crystal & symmetry & system & theory & remark & result \\
\hline
Au2 Pt7 Sr3 & R-3m & - & ML-r²SCAN & - & shear modulus G 53 GPa \\
Y2Ca5Ir3 & Cmc21 & (010) surface & ML-r²SCAN & - & H adsorption energy (r2SCAN) -0.83 eV \\
(1 3 0) Hf2 S7 Sb2 surface & Imm2 & - & ML-r2SCAN+rVV10 & - & surface energy σ 0.34 J/m2 \\
NiC$_2$N$_4$H$_2$ & Pnnm & - & ML-r²SCAN & - & estimated energy band gap 2.03 eV \\
As1 Ge1 Te3 & R-3 & - & ML-r2SCAN+rVV10, quasi-harmonic to first order & - & mean linear thermal expansion coefficient at 300 K from r2SCAN 14.0 10⁻⁶/K \\
Pb1 Sr2 & C2 & pair of Pb_Sr and Sr_Pb antisite defects, charge: 0 & ML-r2SCAN+rVV10 & - & ΔE for site exchange of a nearby atom pair 3.63 eV \\
P4mm PbTiO3(100) on Cmcm Ta3N5(110) & - & - & ML-r2SCAN+rVV10 with HSE06 band edges & - & valence-band edge of PbTiO$_3$ above that of Ta$_3$N$_5$ -0.81 eV \\
(0 0 1) Co1 Pt4 surface & C2/m & - & ML-RPBE & - & RPBE E$_{ad}$(CO) -1.23 eV \\
Ba4 Co4 Fe1 Nb1 O14 & Cmmm & pair of Nb_Fe and Fe_Nb antisite defects, charge: 0 & ML-r2SCAN+U & - & ΔE for site exchange of a nearby atom pair 0.37 eV \\
P63/mmc Zn(0001) on P42/mnm MgSb2O6(100) & - & - & ML-r2SCAN+rVV10 & this method failed a lab check & work of separation per unit area 1.00 J/m2 \\
Si(110) contacted by TiGa$_3$ & - & - & ML-r²SCAN & - & interfacial energy 0.97 J/m2 \\
(0 0 1) Fr2 Hg3 S4 surface & C2/c & from the bulk band edges & ML-HSE06 & - & ionization potential (IP) 4.97 eV \\